Estimated by a model fitted to DFT

Calculations on Bi2Ru2O7 (100)/Ta (100) with ML-estimated r2SCAN+rVV10 yield an interfacial work of separation of 5.1 J m-2.
With ML-estimated r2SCAN+rVV10, we obtain for YZn (100)/MgB2 (10-10) an interfacial work of separation of 4.6 J m-2.